tetragonal P₂S₅ (diphosphorus pentasulfide) in P4/n, no. 85, neutral sulfur vacancy defect (Vac(S)), S-rich; ML-r2SCAN+U; defect formation energy: 0.80 eV
LiCl(100) [Fm-3m]/SrTe(100) [Fm-3m] interface; ML-r2SCAN+rVV10 with HSE06 band edges; barrier height for holes going from LiCl to SrTe: -3.44 eV
trigonal Mg₄Ta₂O₉ in P-3c1, no. 165; ML-DD-RSH-CAM with spin-orbit coupling; predicted E_gap: 7.67 eV
hexagonal Sc (scandium) in P6/mmm, no. 191, isolated Au impurity; ML-r2SCAN meta-GGA; impurity solution energy relative to its pure element: -1.40 eV
Pd(111) on B-terminated aluminium diboride-structured ScB₂(11−21); ML-r2SCAN+rVV10 (remark: this method failed a lab check); interface separation energy: 4.43 J/m^2
trigonal GdCo₄Ni in P3, no. 143; ML-r2SCAN meta-GGA; formation energy from the elements: -0.08 eV per atom
FeNi₃(110) [Pm-3m]/CuAl(001) [C2/m] junction; ML-r2SCAN+rVV10 (remark: this method failed a lab check); work of separation per unit area: 4.35 J/m^2
tetragonal YMnRuGe₂ (001) surface in I-4m2, no. 119; ML-GGA-PBEsol; surface formation energy: 1.59 J/m^2